BaIr$_{2}$Sn$_{2}$ (P2$_{1}$/c, #14) by ML-DFT-r2SCAN -> longitudinal sound speed 3.65 km/s
TiSnTeO6 (C2221) by ML-r2SCAN+U -> longitudinal sound speed 5.70 km/s
AcLa$_{4}$As$_{5}$ (Immm, #71) by ML-DFT-r2SCAN -> longitudinal sound speed 4.45 km/s
Sc$_{3}$As$_{2}$S (Pm$\bar{3}$m, #221) by ML-DFT-r2SCAN -> longitudinal sound speed 6.45 km/s
V3FeTe2O15 (P212121) by ML-r2SCAN+U -> longitudinal sound speed 5.24 km/s
CuAuSi$_{2}$ (P2/m, #10) by ML-DFT-r2SCAN -> longitudinal sound speed 4.57 km/s
Mn$_{4}$MgRh$_{3}$ (P4/mmm, #123) by ML-DFT-r2SCAN -> longitudinal sound speed 5.35 km/s
AgNiGaF$_{6}$ (P$\bar{3}$1c, #163) by ML-r2SCAN+U -> longitudinal sound speed 4.14 km/s
MnOs4 (I4/m) by ML-DFT-r2SCAN -> longitudinal sound speed 5.36 km/s
KYMg$_{2}$S$_{4}$ (P$\bar{3}$m1, #164) by ML-r2SCAN+rVV10 -> longitudinal sound speed 5.86 km/s
Zr$_{3}$Ni$_{2}$In$_{3}$ (P$\bar{6}$2m, #189) by ML-DFT-r2SCAN -> longitudinal sound speed 4.95 km/s
SrNa$_{3}$O$_{4}$ (Pm$\bar{3}$n, #223) by ML-DFT-r2SCAN -> longitudinal sound speed 5.79 km/s
Sr$_{2}$In$_{7}$Be (P$\bar{4}$m2, #115) by ML-DFT-r2SCAN -> longitudinal sound speed 3.35 km/s
Sn4Ge7AuSe16 (P21/c) by ML-r2SCAN+rVV10 -> longitudinal sound speed 2.83 km/s
TiPtAl (P$\bar{6}$2m, #189) by ML-DFT-r2SCAN -> longitudinal sound speed 5.19 km/s
Mg$_{3}$Ga$_{3}$Ni$_{7}$Hg$_{2}$Rh$_{3}$ (Pnma, #62) by ML-DFT-r2SCAN -> longitudinal sound speed 4.84 km/s
Mn$_{2}$CaSi$_{2}$ (P4/mbm, #127) by ML-DFT-r2SCAN -> longitudinal sound speed 6.34 km/s
AuPdF$_{6}$ (P$\bar{1}$, #2) by ML-DFT-r2SCAN -> longitudinal sound speed 2.96 km/s
Ba10Nb4O3 (P4/n) by ML-r2SCAN+rVV10 -> longitudinal sound speed 2.98 km/s
Y12Ga50Co14Au3 (R-3m) by ML-DFT-r2SCAN -> longitudinal sound speed 4.92 km/s
GeSi$_{7}$ (P$\bar{4}$3m, #215) by ML-DFT-r2SCAN -> longitudinal sound speed 8.18 km/s
Zr$_{8}$SiGe$_{3}$O$_{8}$ (P$\bar{1}$, #2) by ML-DFT-r2SCAN -> longitudinal sound speed 6.40 km/s
MgSn$_{2}$Te$_{2}$Rh$_{5}$ (Amm2, #38) by ML-DFT-r2SCAN -> longitudinal sound speed 4.58 km/s
Sr4ZnAl (C2/m) by ML-DFT-r2SCAN -> longitudinal sound speed 3.36 km/s